Learned estimates of DFT results for possibly hypothetical materials:

1. Al (001) on TaC (001) (rock salt structure): ML-r2SCAN+rVV10 (remark: this method failed a lab check) interfacial cleavage energy 1.78 J m⁻²
2. Al(111) on B-ended W2B(001) (CuAl2 structure): ML-r2SCAN+rVV10 (remark: this method failed a lab check) interfacial cleavage energy 3.02 J m⁻²
3. Sr (111) on Ta-terminated Ta2N (10−11) (ε-Fe2N structure): ML-r2SCAN+rVV10 (remark: this method failed a lab check) interfacial cleavage energy 2.23 J m⁻²
4. CuAu (101) on WSi2 (101) (molybdenum disilicide structure): ML-r2SCAN+rVV10 (remark: this method failed a lab check) interfacial cleavage energy 2.84 J m⁻²
5. TiAl (101) on Pd2Si (10−11) (Fe2P structure): ML-r2SCAN+rVV10 (remark: this method failed a lab check) interfacial cleavage energy 3.15 J m⁻²
6. Re (0001) on Zr-terminated ZrB2 (0001) (aluminium diboride structure): ML-r2SCAN+rVV10 (remark: this method failed a lab check) interfacial cleavage energy 4.98 J m⁻²
7. CuPd (110) on SiO2 (0001) (quartz structure): ML-r2SCAN+rVV10 (remark: this method failed a lab check) interfacial cleavage energy 0.37 J m⁻²
8. W(110) on TaC(110) (rock salt structure): ML-r2SCAN+rVV10 (remark: this method failed a lab check) interfacial cleavage energy 5.40 J m⁻²
9. Zn (0001) on Ga2O3 (0001) (corundum structure): ML-r2SCAN+rVV10 (remark: this method failed a lab check) interfacial cleavage energy 0.90 J m⁻²
10. Sr (001) on MoN (10−10) (δ-MoN structure): ML-r2SCAN+rVV10 (remark: this method failed a lab check) interfacial cleavage energy 1.77 J m⁻²
11. Nb (110) on W2C (101) (ζ-Fe2N structure): ML-r2SCAN+rVV10 (remark: this method failed a lab check) interfacial cleavage energy 4.81 J m⁻²
12. Os(0001) on Ta2O5(111) (B-type pentoxide structure): ML-r2SCAN+rVV10 (remark: this method failed a lab check) interfacial cleavage energy 1.42 J m⁻²